The following values are all machine-learning estimates of the named functional's results, rather than calculations or measurements. Some random noise has been added.

Evaluating the pair binding energy (positive = bound) for neutral defects for a calcium–tin defect pair (Ca_Ge–Sn_Ge) in diamond-cubic germanium (No. 227) with surrogate HSE06 hybrid DFT gives about 0.8 eV.
For reference, the surrogate HSE06 hybrid DFT binding energy of the complex (> 0 is attractive) for neutral defects for Be on Si's site next to H on Si's site in diamond cubic Si (Fd-3m) is 1.9 eV.
The entry for Si$_3$N$_4$(0001) (β-silicon nitride structure) coated with Pt(001), with P at an areal density of 6.7 nm^-2 at the boundary (remark: this method failed its lab check) records the surrogate r2SCAN+rVV10 interfacial work of separation (both surfaces relaxed, impurity retained by the one that binds it more strongly) as 1.5 J/m^2.
With the surrogate HSE06 hybrid DFT functional, the complex binding energy (positive if bound) for neutral pair from neutral constituents for a N–Ta defect pair (NSi–TaGe) in zinc blende SiGe (ordered alloy) works out to 2.6 eV.
With exchange and correlation described by surrogate HSE06 hybrid DFT, the binding energy E_b (neutral pair from neutral constituents, energy cost of separating the pair) for a Ru interstitial defect neighboring substitutional Bi on the Zn site (Ru_{i}–Bi_{Zn}) in B4 ZnO is 0.6 eV.
Surrogate HSE06 hybrid DFT | one Al atom in an interstitial position attached to the Sb4V complex in diamond-cubic Ge (Fd-3m, #227) | capture energy (drop in energy on adding one neutral interstitial to the neutral cluster) | 2.8 eV
